Properties predicted by machine learning for known or invented materials (not calculations):

According to ML-DFT (r2SCAN), a neutral Be-site vacancy in IrBe<sub>4</sub> (I4<sub>1</sub>/acd, #142) (Be-rich regime) has a change in net magnetisation of 0.0 μB.
At the ML-r2SCAN+U level, Lu<sub>4</sub>MnFe<sub>3</sub>O<sub>12</sub> (P1, #1) shows a density ρ of 8.1 g/cm3.
According to ML-r2SCAN+U, V<sub>2</sub>CuF<sub>8</sub> (C2/m, #12) has an A<sub>U</sub> of 4.
According to ML-DFT (r2SCAN), Yb16Zn2GaCu2Au (Immm) has an interband ε<sub>2</sub> at 1.5 eV of 23.
At the ML-r2SCAN+rVV10 level, NaTlSc<sub>2</sub>Cl<sub>8</sub> (Pnc2, #30) shows a m*<sub>h</sub>,∥c of 4 m_e.
At the ML-r2SCAN+rVV10 and r2SCAN level, CuScSiSe<sub>4</sub> (I-4, #82) shows a hole-polaron binding energy E<sub>b</sub> of 34 meV.
According to ML-hybrid DFT (HSE06), MgZnGe<sub>3</sub>O<sub>8</sub> (P-1, #2) has a double refraction of 0.04.
According to ML-r2SCAN+U shifted to the HSE06 gap, NiAl<sub>4</sub>V<sub>2</sub>O<sub>10</sub> (P1, #1) has an ideal PCE at 0.5 μm absorber thickness (direct transitions only) of 8 %.
At the ML-DFT (r2SCAN) level, the (123) surface of Ba3Zn4Sn4 (Immm) shows a mean of the two principal surface stresses (tension positive) of 0.5 N/m.
At the ML-r2SCAN+rVV10 and r2SCAN level, Rb<sub>6</sub>ZnSe<sub>5</sub> (C2/m, #12) shows an effective longitudinal optical phonon frequency of 15 meV.
At the ML-DFT (r2SCAN) level, La<sub>4</sub>PtTe<sub>3</sub> (Cmmm, #65) shows a C<sub>13</sub> of 43 GPa.
According to ML-DFT (r2SCAN), Er<sub>4</sub>Ge<sub>2</sub>Te<sub>7</sub>S<sub>3</sub> (I4<sub>1</sub>/amd, #141) has a hole effective mass in the ab plane of 0.5 m_e.
According to ML-r2SCAN shifted to the HSE06 gap, Ra<sub>6</sub>Ho<sub>2</sub>Ga<sub>4</sub>O<sub>15</sub> (P2/c, #13) has a direct optical absorption onset E<sub>onset</sub> at 10 μm⁻¹ of 5.9 eV.
At the ML-r2SCAN+rVV10 level, 413 MAX phase AlTi<sub>4</sub>N<sub>3</sub> (0001) with a tetragonal Nb<sub>5</sub>Ge<sub>3</sub> (110) overlayer shows a work function of Nb<sub>5</sub>Ge<sub>3</sub> minus that of AlTi<sub>4</sub>N<sub>3</sub> of -0.8 eV.
According to ML-hybrid DFT (HSE06), CaSrPtS<sub>3</sub> (C2/m, #12) has a reflectance R (hν < E<sub>g</sub>) of 0.18.
According to ML-DFT (r2SCAN), Si<sub>2</sub>PdAs (P2<sub>1</sub>/m, #11) has a solar absorptivity of the opaque material of 50 %.